Output of a DFT surrogate (not calculations):

ML-r2SCAN+rVV10 run on EuKSb (101) surface (space group Pnma, orthorhombic) finished: isotropic surface stress f (tensile positive) = 0.23 N/m
ML-r2SCAN run on Y3Pd2Ag (space group Cmmm), (201) surface finished: isotropic surface stress f (tensile positive) = 1.25 N/m
ML-r2SCAN+U+rVV10 run on Co2O7Sc2 (100) surface (space group I4_1/a, tetragonal) finished: isotropic surface stress f (tensile positive) = 0.67 N/m
ML-r2SCAN run on cadmium(II) selenide (10-10) surface (space group P6_3mc, hexagonal) finished: isotropic surface stress f (tensile positive) = 0.20 N/m